According to ML-r²SCAN+rVV10 with HSE06 band edges, Tl(0001) bonded to Sr-ended SrHfO₃(101) has an n-type barrier height of 2.74 eV.

At the ML-r2SCAN level, Sr₄Si₄SbAs₇(111) (F-43m) shows a γ_surf of 0.57 J/m2.

At the ML-r2SCAN level, Hf6AuGe2 (P-62m) shows a ħω_p of 3.49 eV.

According to ML-HSE06, Cs2InU3O12 (R-3m) has an estimated bandgap energy of 3.05 eV.

According to ML-r2SCAN, a neutral v_P center in Sc₄TaP₅ (I4/m) (under phosphorus-rich conditions) has a ΔE_f of 3.16 eV.

At the ML-r²SCAN+rVV10 level, Pt₃Sn(111)/1L-GaTe shows an unrelaxed work of separation W_sep of 0.92 J/m2.

According to ML-r2SCAN, AcHf₈O₆(201) (P2/c) has an E_vac − E_F of 3.22 eV.

At the ML-r²SCAN+rVV10 level, amorphous Ge26Ga18Te41Se15 (remark: a learned potential made the glass) shows a mass per unit volume of 5.22 g/cm³.